Within ML-RPBE, a (101) slab of vanadium gold beryllium antimonide VAu5BeSb3 (C2/m, monoclinic) is found to have a RPBE-calculated hydrogen adsorption energy ΔE_H* of 0.09 eV.

LiHfNiAl intermetallic (F-43m, cubic) was studied in ML-r2SCAN meta-GGA, where its modulus of rigidity equals 90 GPa.

Within ML-r2SCAN meta-GGA, ZnBi(BO3)F2 (P63/m, hexagonal) is found to have a K0 of 79 GPa.

Within ML-r2SCAN meta-GGA, CsTi6Co2Si2PdN5 (P63mc, hexagonal) is found to have a modulus of rigidity of 75 GPa.

Within ML-r2SCAN meta-GGA, Mg2Se3O8 (R3m, rhombohedral) is found to have an estimated energy gap of 4.19 eV.

Within ML-HSE06 hybrid DFT, La3CdAlO7 (P63) is found to have an estimated energy gap of 4.55 eV.

Li2YRhAu3 (Fddd) was studied in ML-r2SCAN meta-GGA, where its K0 equals 91 GPa.

Within ML-r2SCAN meta-GGA, the MoN/In2AsP(110) contact is found to have a γ_int of -2.18 J/m².

Within an ML model of a dielectric-dependent hybrid + spin-orbit coupling, the β-Al0.25In0.25Ga1.5O3/β-(Al0.625Ga0.375)2O3 interface, (001) orientation, at the in-plane lattice constant of β-In0.25Ga1.75O3 (remark: this method failed a lab check) is found to have an Ev(β-Al0.25In0.25Ga1.5O3) - Ev(β-Al1.25Ga0.75O3) of 0.18 eV.

β-Al1.25In0.25Ga0.5O3/β-Al0.75In0.25GaO3 on β-Al0.5In0.25Ga1.25O3(−201) was studied in an ML model of a dielectric-dependent hybrid + spin-orbit coupling (remark: this method failed a lab check), where its Ec(β-Al0.75In0.25GaO3) - Ec(β-Al1.25In0.25Ga0.5O3) equals -0.24 eV.

Within ML-HSE06 hybrid DFT, the S vacancy in ordered W0.5Mo0.5S2 (Cmm2, orthorhombic) (remark: further charges may be stable) is found to have a (0/1-) level relative to the valence band maximum of 0.92 eV.

Within ML-r2SCAN, quasi-harmonic to first order, La2Mg4CoCu (Amm2) is found to have a mean linear thermal expansion coefficient at 300 K from r2SCAN of 15.1 10⁻⁶/K.

Within ML-r2SCAN meta-GGA, the lanthanum iridium germanide LaIrGe (Amm2, orthorhombic) is found to have an estimated energy gap of 0.00 eV.

The neutral Y vacancy in Y2Ge3N4 (P21/c, monoclinic) (Y-rich) was studied in ML-r2SCAN meta-GGA, where its defect formation enthalpy ΔHf equals 6.68 eV.

Cu3Sn intermetallic (P63/mmc, hexagonal) was studied in ML-PBEsol + spin-orbit coupling, where its electron-phonon resistivity at 300 K equals 7.1 μΩ·cm.

Within ML-DD-r2SCANH with spin-orbit coupling, RbCd3Ag2AsSe8 (P21/c, monoclinic) is found to have an estimated energy gap of 1.65 eV.